Values estimated by a neural network for possibly hypothetical materials:

We ran ML-r2SCAN+U shifted to the HSE06 gap on BaSr₃Ca₄W₄F₂₈ (space group P-1, No. 2) and found that its Abbe number is 59.4.
When Hf₂InGaRh₂Au₂ (space group Fm-3m, No. 225) is calculated with ML-r²SCAN, the vibrational free energy F_vib at T = 1000 K is -505 meV/atom.
When titanium dibromide (space group P-3m1, No. 164) is calculated with ML-r2SCAN+U+rVV10 and HSE06, the maximum IR mode intensity is 228 km/mol.
We ran ML-r²SCAN on Sr₂Be₃Ga₄Ni₂Te₃ (space group P-42m, No. 111) and found that its elastic stiffness constant C13 is 36 GPa.
When Ni₄Pd₂Ag₃ (space group P-3m1, No. 164) is calculated with ML-r²SCAN, the elastic stiffness constant C13 is 96 GPa.
We ran ML-r²SCAN on Mn₂Pt₅Sb (space group Pbam, No. 55) and found that its interband ε_2 at 1 eV is 39.7.
When an AgCuS(010) [Cmcm]/Cu₂CdGeSe₄(001) [I-42m] junction is calculated with ML-r2SCAN+rVV10 with HSE06 band edges, the E_c(film) - E_c(substrate) is 0.14 eV.
We ran ML-r²SCAN on La₄Y₅ (space group I4/mmm, No. 139) and found that its interband ε_2 at 2 eV is 18.7.
When Ba₆Mg₅Bi (space group Cmmm, No. 65) is calculated with ML-r²SCAN, the reflectance at a wavelength of 633 nm is 49.6 %.
When Sr₂PtMg₉ (space group R-3m, No. 166) is calculated with ML-r²SCAN (remark: probably metallic, and in good metals electrons carry most of the heat), the minimum lattice thermal conductivity κ_min is 0.592 W/(m·K).
We ran ML-r²SCAN on Mg₅Ir₆Zn (space group P-4m2, No. 115) and found that its interband ε_2 at 2 eV is 7.6.
We ran ML-r2SCAN+U and HSE06 on RbV₇H₂S₉Cl₂O₄₂ (space group P31m, No. 157) and found that its sub-gap reflectivity R is 0.073.
When Sr₂K₄GeSb₃ (space group P-4m2, No. 115) is calculated with ML-r²SCAN, the ⟨ε_2^inter⟩ (800–2500 nm) is 2.5.
We ran ML-r2SCAN+rVV10 shifted to the HSE06 gap on BaAl2Se4 (space group I422) and found that its energy at which direct absorption first reaches 1 per micrometre is 4.32 eV.
We ran ML-r2SCAN shifted to the HSE06 gap on Tl2Ti2O7 (space group P21/m) and found that its estimated offset of the absorption onset above the band gap is 0.358 eV.
We ran ML-r²SCAN on TaAgGa₂ (space group P4/mmm, No. 123) and found that its compressional wave velocity is 4.48 km s⁻¹.